Surrogate-model predictions

## monoclinic HfO2, single Mn interstitial and one Si atom in place of a host Hf atom on neighbouring sites
surrogate HSE06 results
binding energy (Fermi level at the host's own trapped hole's level): 1.09 eV

## α-Al2O3, interstitial Fe next to interstitial Li
surrogate HSE06 results
remark: shallow levels aren't counted
transition level above valence band (+4/+3): 1.14 eV

## monoclinic ZrO2, Nb-on-Zr substitution and the C-on-Zr substitution on neighbouring sites
estimated HSE06 results
remark: shallow levels aren't counted
ε(-3/-4) − E_V: 4.91 eV

## 4H-SiC, As on Si's site next to K on Si's site
ML-estimated HSE06 results
fixed-charge binding energy (q = -2): 1.22 eV

## hexagonal GaN, C on the N sublattice as a nearest neighbour of one Se atom in place of a host N atom
estimated HSE06 results
remark: shallow levels aren't counted
energy of the +1/0 transition above the valence band top: 0.56 eV

## wurtzite AlN, Te(i) carrying total charge -2
surrogate HSE06 results
rate-limiting migration barrier: 1.28 eV

## β-Ga2O3, nearest-neighbour configuration of a vacancy left by a missing Ga atom and the W_Ga substitutional defect
ML-estimated HSE06 results
remark: shallow levels aren't counted
0/-1 thermodynamic level below the CBM: 1.44 eV